Estimated by a model fitted to DFT

{"formula": "P4/mmm TiAl(101) on P4mm BaTiO3(100)", "xc": "ML-r2SCAN+rVV10", "remark": "this method failed a lab check: work of separation", "work of separation [J m-2]": 2.24}
{"formula": "TaSe₃ (001)/NbO (110) interface", "xc": "ML-r2SCAN+rVV10", "work of separation [J m-2]": 1.39}
{"formula": "P-3m1 SiTe2(10-10) on I4/m Nb5Te4(100)", "xc": "ML-r2SCAN+rVV10", "work of separation [J m-2]": 0.66}
{"formula": "SrNb₂O₆ (010)/CaHBr (001) interface", "xc": "ML-r2SCAN+rVV10", "work of separation [J m-2]": 0.4}
{"formula": "Ni₃Se₂ (011̄2)/MgSiAs₂ (101) interface", "xc": "ML-r2SCAN+rVV10", "remark": "this method failed a lab check: work of separation", "work of separation [J m-2]": 1.04}
{"formula": "tetragonal MoO₂ (100)/BaMg₂Bi₂ (101̄1) interface", "xc": "ML-r2SCAN+rVV10", "remark": "this method failed a lab check: work of separation", "work of separation [J m-2]": 1.1}
{"formula": "Ta₂GaC (0001)/PrAlO₃ (0001) interface", "xc": "ML-r2SCAN+rVV10", "remark": "this method failed a lab check: work of separation", "work of separation [J m-2]": 1.84}
{"formula": "BiOCl (001)/BaTe₃ (001) interface", "xc": "ML-r2SCAN+rVV10", "work of separation [J m-2]": 0.19}
{"formula": "TaC (100)/V₃Sn (100) interface", "xc": "ML-r2SCAN+rVV10", "work of separation [J m-2]": 3.08}
{"formula": "SrO-terminated SrTiO₃ (001) covered by Re (0001)", "xc": "ML-r2SCAN+rVV10", "remark": "this method failed a lab check: a work of adhesion's change between two substrates", "work of separation [J m-2]": 0.82}
{"formula": "P-3m1 PtSe2(0001) on R-3m CuCrO2(1-102)", "xc": "ML-r2SCAN+rVV10", "remark": "this method failed a lab check: work of separation", "work of separation [J m-2]": 0.5}
{"formula": "Pnma Cr3C2(001) on Fm-3m CdF2(110)", "xc": "ML-r2SCAN+rVV10", "remark": "this method failed a lab check: work of separation", "work of separation [J m-2]": 1.87}
{"formula": "Sn(100) on ZnF2(100) (rutile structure)", "xc": "ML-r2SCAN+rVV10", "remark": "this method has passed no lab check, and failed one on pairs that react", "work of separation [J m-2]": 0.32}
{"formula": "Ti₃AlC₂ (0001)/hexagonal La (0001) interface", "xc": "ML-r2SCAN+rVV10", "work of separation [J m-2]": 2.56}
{"formula": "Fd-3m HfW2(111) on Pnma GdGaO3(110)", "xc": "ML-r2SCAN+rVV10", "remark": "this method failed a lab check: work of separation", "work of separation [J m-2]": 3.24}
{"formula": "LiPb (112̄0)/AuSn (0001) interface", "xc": "ML-r2SCAN+rVV10", "work of separation [J m-2]": 1.65}
{"formula": "Fm-3m InTe(110) on Ama2 Sr2GeSe4(010)", "xc": "ML-r2SCAN+rVV10", "remark": "this method failed a lab check: work of separation", "work of separation [J m-2]": 0.52}
{"formula": "Pm-3m Cu3Au(100) on Pm-3m ZrRu(110)", "xc": "ML-r2SCAN+rVV10", "work of separation [J m-2]": 4.04}
{"formula": "KPrS₂ (0001)/GeSb₂Te₄ (0001) interface", "xc": "ML-r2SCAN+rVV10", "work of separation [J m-2]": 0.32}
{"formula": "TaNi₂ (001)/CdTe (111)A interface", "xc": "ML-r2SCAN+rVV10", "remark": "this method failed a lab check: work of separation", "work of separation [J m-2]": 1.81}
{"formula": "NiMnSb (100)/MgAl₂O₄ (100) interface", "xc": "ML-r2SCAN+rVV10", "remark": "this method failed a lab check: work of separation", "work of separation [J m-2]": 2.25}
{"formula": "ZrS₃ (001)/Ca₂Al₂O₅ (010) interface", "xc": "ML-r2SCAN+rVV10", "work of separation [J m-2]": 0.38}
{"formula": "Cu₃Al (001)/Cu₂CdSiSe₄ (010) interface", "xc": "ML-r2SCAN+rVV10", "remark": "this method failed a lab check: work of separation", "work of separation [J m-2]": 0.98}
{"formula": "CrB₄ (101)/BaO (100) interface", "xc": "ML-r2SCAN+rVV10", "remark": "this method failed a lab check: work of separation", "work of separation [J m-2]": 0.92}